Machine-learning estimates, not calculations

[ML-estimated r2SCAN+rVV10] film of FeF2(001) on CaTe(100): interfacial work of separation = 1.42 J/m²
[ML-estimated r2SCAN+rVV10] film of Ti(10-11) on WSi2(001): interfacial work of separation = 4.57 J/m²
[ML-estimated r2SCAN+rVV10] K(110) on BN(0001) (layered boron nitride structure) (remark: this method failed its lab check): interfacial work of separation = 0.2 J/m²
[ML-estimated r2SCAN+rVV10] film of ZnGa2O4(110) on Mg2GeO4(110): interfacial work of separation = 4.35 J/m²
[ML-estimated r2SCAN+rVV10] film of Ta2B(001) on Al(100): interfacial work of separation = 3.96 J/m²
[ML-estimated r2SCAN+rVV10] CuZn(110)/Pd-terminated PdCoO2(0001) (delafossite type) (remark: this method has passed no lab check, and failed one on pairs that react): interfacial work of separation = 4.26 J/m²
[ML-estimated r2SCAN+rVV10] Pt3Sn(111)/WC-terminated W2C(110) (ζ-Fe2N type) (remark: this method has passed no lab check, and failed one on pairs that react): interfacial work of separation = 3.73 J/m²
[ML-estimated r2SCAN+rVV10] film of Ta(100) on V6Si5(110): interfacial work of separation = 4.86 J/m²
[ML-estimated r2SCAN+rVV10] film of CoAl(110) on Ta2Ni(101): interfacial work of separation = 4.6 J/m²
[ML-estimated r2SCAN+rVV10] Cmcm LaRh(010) on I-42d CuInSe2(110) (remark: this method failed a lab check: work of separation): interfacial work of separation = 1.37 J/m²
[ML-estimated r2SCAN+rVV10] Ca(111)/BaO-terminated BaZrO3(001) (cubic perovskite type) (remark: this method failed a lab check: a work of adhesion's change between two substrates): interfacial work of separation = 0.85 J/m²
[ML-estimated r2SCAN+rVV10] Fm-3m LiBr(100) on P-1 CaGe2O5(100): interfacial work of separation = 0.52 J/m²
[ML-estimated r2SCAN+rVV10] film of RbBr(100) on ZnO2H2(101): interfacial work of separation = 0.34 J/m²
[ML-estimated r2SCAN+rVV10] film of Pd5B2(201) on BaTe2(100) (remark: this method failed a lab check: work of separation): interfacial work of separation = 1.42 J/m²
[ML-estimated r2SCAN+rVV10] film of bcc W(100) on W2C(111): interfacial work of separation = 5.71 J/m²
[ML-estimated r2SCAN+rVV10] I-4 Cu2ZnSnS4(001) on I41/a BaMoO4(001): interfacial work of separation = 0.82 J/m²
[ML-estimated r2SCAN+rVV10] film of Pt2Si(100) on Ga4GeO8(20-1) (remark: this method failed a lab check: work of separation): interfacial work of separation = 0.59 J/m²
[ML-estimated r2SCAN+rVV10] film of Zr2Se(100) on MgAg(100): interfacial work of separation = 1.57 J/m²
[ML-estimated r2SCAN+rVV10] film of Pt2Si(112) on CuInS2(101) (remark: this method failed a lab check: work of separation): interfacial work of separation = 1.33 J/m²
[ML-estimated r2SCAN+rVV10] film of MgCl2(0001) on K3Sb(10-10): interfacial work of separation = 0.17 J/m²
[ML-estimated r2SCAN+rVV10] film of Mg(10-10) on CsBr(110) (remark: this method failed a lab check: work of separation): interfacial work of separation = 0.23 J/m²
[ML-estimated r2SCAN+rVV10] film of CrB(111) on PbS(100) (remark: this method failed a lab check: work of separation): interfacial work of separation = 1.53 J/m²
[ML-estimated r2SCAN+rVV10] film of bcc W(100) on Ac(110): interfacial work of separation = 2.81 J/m²
[ML-estimated r2SCAN+rVV10] film of TiRe(110) on Sr3P4(010) (remark: this method failed a lab check: work of separation): interfacial work of separation = 2.47 J/m²